{"compound": "La12Ni5Al", "space_group": "Immm, #71", "method": "ML-r2SCAN", "product of bulk resistivity and mean free path (ρ_0λ) along the optimal axis [×10⁻¹⁶ Ω m²]": 25.5}
{"compound": "LaNiZn3", "space_group": "I4mm", "method": "ML-r2SCAN", "product of bulk resistivity and mean free path (ρ_0λ) along the optimal axis [×10⁻¹⁶ Ω m²]": 10.1}
{"compound": "Ca4VZn5", "space_group": "P4/mmm, #123", "method": "ML-r2SCAN", "product of bulk resistivity and mean free path (ρ_0λ) along the optimal axis [×10⁻¹⁶ Ω m²]": 14.0}
{"compound": "Ca5Bi3", "space_group": "Pnnm, #58", "method": "ML-r²SCAN+rVV10", "product of bulk resistivity and mean free path (ρ_0λ) along the optimal axis [×10⁻¹⁶ Ω m²]": 226}
{"compound": "ScInAuNi2", "space_group": "P4/nmm, #129", "method": "ML-r2SCAN", "product of bulk resistivity and mean free path (ρ_0λ) along the optimal axis [×10⁻¹⁶ Ω m²]": 10.9}
{"compound": "Co5CrGa6", "space_group": "Cmmm, #65", "method": "ML-r2SCAN", "product of bulk resistivity and mean free path (ρ_0λ) along the optimal axis [×10⁻¹⁶ Ω m²]": 14.8}
{"compound": "Y4Rh2Cu", "space_group": "R-3m, #166", "method": "ML-r2SCAN", "product of bulk resistivity and mean free path (ρ_0λ) along the optimal axis [×10⁻¹⁶ Ω m²]": 13.8}
{"compound": "Sr2Ir4Ga3Sn", "space_group": "P-4m2", "method": "ML-r2SCAN", "product of bulk resistivity and mean free path (ρ_0λ) along the optimal axis [×10⁻¹⁶ Ω m²]": 15.2}
{"compound": "Y6IrSi2", "space_group": "P-62m, #189", "method": "ML-r2SCAN", "product of bulk resistivity and mean free path (ρ_0λ) along the optimal axis [×10⁻¹⁶ Ω m²]": 24.2}
{"compound": "Y8TiZnSi2C4", "space_group": "P-62m, #189", "method": "ML-r2SCAN", "product of bulk resistivity and mean free path (ρ_0λ) along the optimal axis [×10⁻¹⁶ Ω m²]": 26.2}
{"compound": "CuFeNi4", "space_group": "C2/m, #12", "method": "ML-r2SCAN", "product of bulk resistivity and mean free path (ρ_0λ) along the optimal axis [×10⁻¹⁶ Ω m²]": 6.85}
{"compound": "Sr2Au2Al", "space_group": "C2/c", "method": "ML-r2SCAN", "product of bulk resistivity and mean free path (ρ_0λ) along the optimal axis [×10⁻¹⁶ Ω m²]": 16.6}
{"compound": "LaPd5Ge3", "space_group": "Cmcm", "method": "ML-r2SCAN", "product of bulk resistivity and mean free path (ρ_0λ) along the optimal axis [×10⁻¹⁶ Ω m²]": 18.3}
{"compound": "YNi6Al6", "space_group": "Immm, #71", "method": "ML-r2SCAN", "product of bulk resistivity and mean free path (ρ_0λ) along the optimal axis [×10⁻¹⁶ Ω m²]": 9.0}
{"compound": "SnRu2RhW", "space_group": "P-6m2, #187", "method": "ML-r2SCAN", "product of bulk resistivity and mean free path (ρ_0λ) along the optimal axis [×10⁻¹⁶ Ω m²]": 9.1}
{"compound": "GdAg3", "space_group": "Pnma, #62", "method": "ML-r2SCAN", "product of bulk resistivity and mean free path (ρ_0λ) along the optimal axis [×10⁻¹⁶ Ω m²]": 20.1}
{"compound": "Ba3Ru2Ir", "space_group": "P4/mmm, #123", "method": "ML-r2SCAN", "product of bulk resistivity and mean free path (ρ_0λ) along the optimal axis [×10⁻¹⁶ Ω m²]": 13.8}
{"compound": "Sc5Pd6Al", "space_group": "Immm, #71", "method": "ML-r2SCAN", "product of bulk resistivity and mean free path (ρ_0λ) along the optimal axis [×10⁻¹⁶ Ω m²]": 10.8}
{"compound": "Sc4Co3Ga16", "space_group": "P4/mmm, #123", "method": "ML-r2SCAN", "product of bulk resistivity and mean free path (ρ_0λ) along the optimal axis [×10⁻¹⁶ Ω m²]": 28.5}
{"compound": "Eu3Au4Si2", "space_group": "C2/m", "method": "ML-r2SCAN", "product of bulk resistivity and mean free path (ρ_0λ) along the optimal axis [×10⁻¹⁶ Ω m²]": 19.1}
{"compound": "Th4MnNb2VGe8", "space_group": "Cm, #8", "method": "ML-r2SCAN", "product of bulk resistivity and mean free path (ρ_0λ) along the optimal axis [×10⁻¹⁶ Ω m²]": 32.1}
{"compound": "LaMg3Zn3Ga2", "space_group": "P2_1, #4", "method": "ML-r2SCAN", "product of bulk resistivity and mean free path (ρ_0λ) along the optimal axis [×10⁻¹⁶ Ω m²]": 18.0}
{"compound": "BaPt3Ge", "space_group": "P4/n, #85", "method": "ML-r2SCAN", "product of bulk resistivity and mean free path (ρ_0λ) along the optimal axis [×10⁻¹⁶ Ω m²]": 29.4}
{"compound": "Y12Cr16Sn3Mo2Au6", "space_group": "Cmcm, #63", "method": "ML-r2SCAN", "product of bulk resistivity and mean free path (ρ_0λ) along the optimal axis [×10⁻¹⁶ Ω m²]": 22.2}
{"compound": "Y4TeAsPSe", "space_group": "Cm, #8", "method": "ML-r2SCAN", "product of bulk resistivity and mean free path (ρ_0λ) along the optimal axis [×10⁻¹⁶ Ω m²]": 19.3}
{"compound": "La4Al3In2", "space_group": "I-4m2, #119", "method": "ML-r2SCAN", "product of bulk resistivity and mean free path (ρ_0λ) along the optimal axis [×10⁻¹⁶ Ω m²]": 29.6}
{"compound": "Ba6Pt2Au", "space_group": "P-31m, #162", "method": "ML-r²SCAN+rVV10", "product of bulk resistivity and mean free path (ρ_0λ) along the optimal axis [×10⁻¹⁶ Ω m²]": 34.8}
{"compound": "HfN3Co8", "space_group": "R3m, #160", "method": "ML-r2SCAN", "product of bulk resistivity and mean free path (ρ_0λ) along the optimal axis [×10⁻¹⁶ Ω m²]": 23.7}
{"compound": "Co2PtPd4", "space_group": "Fddd, #70", "method": "ML-r2SCAN", "product of bulk resistivity and mean free path (ρ_0λ) along the optimal axis [×10⁻¹⁶ Ω m²]": 9.7}
{"compound": "Sr2La4In3Co5", "space_group": "C2/m, #12", "method": "ML-r2SCAN", "product of bulk resistivity and mean free path (ρ_0λ) along the optimal axis [×10⁻¹⁶ Ω m²]": 27.4}
{"compound": "Zr13As2Rh4F2", "space_group": "P-62m, #189", "method": "ML-r2SCAN", "product of bulk resistivity and mean free path (ρ_0λ) along the optimal axis [×10⁻¹⁶ Ω m²]": 13.0}
{"compound": "Ca3Rh", "space_group": "Pnma, #62", "method": "ML-r2SCAN", "product of bulk resistivity and mean free path (ρ_0λ) along the optimal axis [×10⁻¹⁶ Ω m²]": 26.0}